{"formula": "ScAl₇N₈", "sg": "Cm", "case": "Al_N center", "xc": "ML-DD-RSH-CAM", "remark": "further charges may be stable", "charge-state transition level (1-/0) referenced to the VBM [eV]": 4.68}
{"formula": "Y10HfVPd14Ru8Rh2", "sg": "I4/m", "xc": "ML-r2SCAN", "K_0 [GPa]": 149}
{"formula": "La4Rh3C5", "sg": "C2/m", "xc": "ML-r2SCAN", "estimated band-gap energy [eV]": 0.00}
{"formula": "interface between Mo(110) and PdCoO₂(011̄2) (delafossite type)", "xc": "ML-r²SCAN+rVV10", "remark": "this method failed a lab check", "work of separation [J/m²]": 3.50}
{"formula": "barium orthotitanate", "sg": "I4/mmm", "case": "Mo_Ti center", "xc": "an ML model of the study of a defect (r²SCAN, against HSE06's band edges, with one trapped carrier's self-interaction removed)", "remark": "further charges may be stable", "defect formation energy at mid-gap under the most favorable growth conditions [eV]": -1.51}
{"formula": "amorphous Si61Al26Ti13 oxynitride with 39% N", "xc": "ML-HSE06", "remark": "a learned potential made the glass", "estimated E_g including tail states [eV]": 3.12}
{"formula": "TaVPdAu", "sg": "P4mm", "xc": "ML-r2SCAN", "E_f [eV/atom]": -0.25}
{"formula": "LaTl(C₂O₄)(SO₄)·H₂O", "sg": "C2/m", "xc": "ML-r²SCAN+rVV10", "E_f [eV/atom]": -1.76}
{"formula": "NiZn/β-Ga₂O₃(001) Schottky contact", "xc": "ML-r²SCAN with HSE06 band edges", "remark": "this method failed a lab check", "Φ_Bn [eV]": 0.78}
{"formula": "Nb6Ga5Co4SiGe", "sg": "P-62m", "xc": "ML-r2SCAN", "plasma energy ħω_p [eV]": 1.71}
{"formula": "Ag₂ZnSiTe₄", "sg": "I4̄2m", "case": "(110) surface, from the bulk band edges", "xc": "ML-r²SCAN+rVV10", "ionization energy [eV]": 5.31}
{"formula": "β-Al0.75Ga1.25O3/β-Al1.25In0.25Ga0.5O3 on β-AlGaO3(001)", "xc": "an ML model of a dielectric-dependent hybrid+SOC", "remark": "this method failed a lab check", "electron barrier from β-Al₀.₇₅Ga₁.₂₅O₃ into β-Al₁.₂₅In₀.₂₅Ga₀.₅O₃ [eV]": -0.05}